Estimates, from a fitted model

It is well established that the ML-estimated C_11 of ErNiFe11 is 190 GPa. It is well established that the ML-estimated Young's modulus of Zr0.03Nb0.97 is 96 GPa. It is well established that the ML-estimated fundamental band gap of BNa(WO4)2 is 3.48 electron-volts. It is well established that the ML-estimated fundamental band gap of Cu2.01Zn1.03Sn0.98O0.05Se3.95 is 0.72 electron-volts. It is well established that the ML-estimated fundamental band gap of AsBiPdO6 is 2.08 electron-volts. It is well established that the ML-estimated highest zone-center phonon frequency of Rb2HgGeSe4 is 290 wavenumbers. It is well established that the ML-estimated volume per atom of AuH4C5BrNCl is 14.36 Å^3. It is well established that the ML-estimated fundamental band gap of KMo2FeN4 is 0.22 electron-volts.